Estimates, from a fitted model

Columns: ML-estimated hardness H [gigapascals]; ML-estimated volume per atom [Å³]; ML-estimated highest phonon frequency [THz]
NbWC₂ [Fm3̄m, cubic] | 18.2, 10.67, 20
Zr₀.₉₅Mn₀.₀₅C | 25.0, 13.10, 15
Zn₃S₂ | 2.26, 18.92, 10
BaAg₂SiTe₃S | 1.68, 29.0, 13
Ho₆Cu₁₆Pd₇ | 4.50, 15.58, 7.2
HfNbTiVCe₀.₁Zr₀.₉ | 3.59, 19.19, 8.4
Gd₃LuZr₃Nb₃Co₃ | 3.95, 21.0, 7.3
AuAlS₂ | 2.99, 19.67, 14
Hg21Zn25 | 0.50, 18.80, 3.8
YbZn₂Bi₂ | 1.70, 27.3, 4.9
YSr₂Si₂ | 3.46, 28.3, 8.9
Ti₀.₈₄V₀.₁₆C | 31.8, 10.21, 21
Zr2GeC | 4.59, 16.06, 17
Y₀.₁Zr₀.₉O₁.₉₂₆ | 13.7, 11.64, 22
Co₀.₆Ni₀.₄S₁.₃₃ | 5.2, 14.67, 12
BaAl₂SiS₆ | 4.64, 22.7, 18
Ta₀.₉₆V₀.₀₄ | 1.53, 17.91, 6.1
Ir₀.₉₈₉Pt₀.₀₀₉Os₀.₀₁Sb₀.₉₉₃S₀.₉₉₃ | 13.0, 18.18, 11
Tb0.2Ho0.8 | 0.56, 31.1, 4.0
OGe | 3.52, 15.04, 17
In₂Bi₂Au₂Se₃ [P3̄m1, trigonal] | 1.24, 25.9, 5.5
HfNbTaTiScC₅ | 27.1, 11.62, 22
B2Sn2O7 | 10.1, 10.49, 40
RbTlS₂ | 0.93, 28.8, 9.8
C₃H₆Cr₄O₃ | 5.8, 8.86, 73
ZnW | 4.49, 15.08, 6.4
MgV₂S₄ | 4.11, 18.27, 12
Li₈Ca₄Zn₂Ge₅ | 3.30, 19.31, 12
Zr₀.₂₈Ta₀.₇₂C₂ | 29.8, 10.20, 30
Sm₂Cr₆Fe₃ | 5.4, 15.51, 9.0
K0.3BH2.7O3 | 1.38, 9.70, 98
Mn₁.₉₅Pt₀.₂Ir₅B₂ | 7.2, 12.46, 15